Estimated by a model fitted to DFT

4H-SiC [P63mc], Bi on Si's site next to interstitial N by ML-HSE06 hybrid DFT → pairing energy for neutral pair from neutral constituents (> 0 is attractive) 1.44 eV
monoclinic HfO2 [P21/c], Lu on Hf's site next to N on O's site by estimated HSE06 hybrid DFT → pairing energy for neutral pair from neutral constituents (> 0 is attractive) 1.63 eV